Approximate values from a learned model for real and hypothetical materials:

With ML-r²SCAN+U, we obtain for ZnInMoF6 [P312] a valence-band separation E_v1 − E_v2 within the VBM spin channel of 0.43 eV.
Calculations on Ag2CrSe2F [Pmmn] with ML-r²SCAN yield a F_vib including zero-point energy at 200 K of -4 meV per atom.
With ML-r²SCAN, we obtain for La3Hf4N3 [R3] a single-crystal elastic constant C13 of 61 GPa.
With ML-r²SCAN+rVV10, we obtain for Rb2Be2Po2S [C2/m] an estimated minimum vertical band gap in the presence of SOC of 1.6 eV.